Machine-learning estimates for known or invented materials

ML-r²SCAN+rVV10 gives Fr5AmAs2Br13 (P-3m1) (at 300 K) a phonon thermal conductivity of the isotopically pure crystal of 0.307 W/mK.
ML-r2SCAN predicts that the AlTl/a-ZrO2 interface (remark: a learned potential made the glass) has an unrelaxed interfacial separation energy per unit area of 1.26 J/m².
ML-r2SCAN gives Na2NbO2N (Cmc21) a predicted energy gap of 3.35 eV.
ML-r2SCAN predicts that CaAu2S2 (I41/amd) has an isotope-pure κ_ph at T = 300 K, averaged over directions (BTE, r2SCAN) of 1.71 W/mK.